Surrogate-model predictions

| Formula | Case | Theory | Complex binding energy with E_F at the host's own trapped hole's level [eV] |
|---|---|---|---|
| monoclinic ZrO2 | zinc atom occupying a zirconium site beside scandium substituting for zirconium | ML-HSE06 | 0.6 |